None of the values below was calculated or measured; each is a machine-learned estimate of what the named method would yield. Some random noise has been added.

The surrogate r2SCAN meta-GGA number for the bulk-to-interface segregation energy of Ni3Ge on Si(001) with an interstitial Al atom at the interface (remark: an idealized interface) is -1.6 eV.
For the Sr-Au pair (Sr_Cd–Au_i) in zinc-blende CdTe, the E_bind (neutral pair from neutral constituents, energy cost of separating the pair) expected from surrogate HSE06 hybrid DFT is 0.1 eV.
Next is the Pd(001)/SrMoO3(110) interface after the addition of Mn at 0.92 monolayer coverage (remark: not checked against measurements), where surrogate r2SCAN meta-GGA puts the relaxed adhesion energy (work per area to split the interface, minimized over which surface keeps the impurity) at 2.30 J/m^2.
Based on surrogate HSE06 hybrid DFT, the binding energy (positive if they attract) (between neutral defects) for the Pd–Be complex (Pd_Ge–Be_Si) in zincblende Si₀.₅Ge₀.₅ (F4̄3m, ordered alloy structure) is estimated at about 0.2 eV.
With the surrogate HSE06 hybrid DFT functional, the binding energy (positive if they attract) (between neutral defects) for the (O_i + Ti_Al) complex in rhombohedral lanthanum aluminate (R-3c) works out to 3.7 eV.
Using surrogate r²SCAN+rVV10, we find that the interfacial work of separation for an overlayer of Pd(001) on InTaO4(-111) with 0.56 ML of Cl at the buried interface (remark: this method failed a lab check: a work of adhesion's change between two substrates) is about 0.3 J/m^2.
Our surrogate HSE06 hybrid DFT estimate of the binding energy for neutral pair from neutral constituents (positive if bound) for interstitial Ag next to interstitial S in diamond-cubic Ge (Fd-3m) is about 0.8 eV.
The short answer is that the surrogate HSE06 hybrid DFT complex binding energy (isolated defects minus complex) for neutral pair from neutral constituents for the complex formed by substitutional calcium and the nitrogen interstitial in α-germanium is 1.9 eV.
For Sn on the Ge site neighboring interstitial Cu in zinc-blende SiGe (F$\bar{4}$3m, long-range-ordered alloy), the surrogate HSE06 hybrid DFT pair binding energy for neutral pair from neutral constituents (energy cost of separating the pair) is -0.05 eV.
As for the Ru–Li complex (Ru(Sc)–Li(i)) in C-type scandia, the complex binding energy (neutral defects, energy released on pairing) with surrogate HSE06 hybrid DFT comes out at 1.0 eV.
Q: What is the surrogate r2SCAN meta-GGA bulk-to-interface segregation energy for substitutional S at the interface of Ge(001) with an overlayer of Cr (remark: an idealized interface)? A: -3.0 eV.
Based on surrogate r2SCAN meta-GGA, the relaxed work of separation for the Re(0001)-on-baddeleyite-structured ZrO2(-111) interface carrying 1/2 ML of F (remark: not checked against measurements) is estimated at 1.3 J/m^2.
